These calculated values have been blurred a little, so none is exact

At the approximate r2SCAN level, C_i in charge state -2 in ZrO2 in P21/c (monoclinic) shows a rate-limiting migration barrier (within the (1 0 0) plane) of 1.48 eV.

At the approximate r2SCAN level, S migration by the interstitial mechanism in AlN in P63mc (wurtzite, charge -2) (remark: r2SCAN's barrier changed by +0.35 eV from the smaller supercell to the larger, so it may not be converged in the cell's size) shows a hopping barrier for long-range diffusion (within the (0 0 1) plane) of 1.51 eV.

At the approximate r2SCAN level, interstitial Ag atoms in the +1 charge state in rutile TiO2 shows a rate-limiting migration barrier (along [0 0 1]) of 1.02 eV.

At the approximate r2SCAN level, Si(Ir) diffusing via V(Ir) in Ir in Fm-3m (fcc) shows a hopping barrier for long-range diffusion (in all three dimensions) of 1.3 eV.

At the approximate HSE06 level, mobile interstitial B in the +3 charge state in Y2O3 (bixbyite) shows a long-range migration barrier (in all three dimensions) of 2.27 eV.

According to approximate r2SCAN, interstitial Ge in the +2 charge state in BN in F-43m (zinc-blende) has an energy barrier for diffusion (excluding formation) (in all three dimensions) of 4.49 eV.

At the approximate HSE06 level, N on the As site paired with a As vacancy carrying total charge +1 in In0.5Ga0.5As, with In and Ga in alternate (001) planes (the real alloy is mostly random) shows a diffusion barrier (along [1 0 0]) of 2.13 eV.

According to approximate HSE06, Pt on interstitial sites with charge 0 in GaN in P63mc (wurtzite) has a kinetic barrier to long-range diffusion (within the (0 0 1) plane) of 1.37 eV.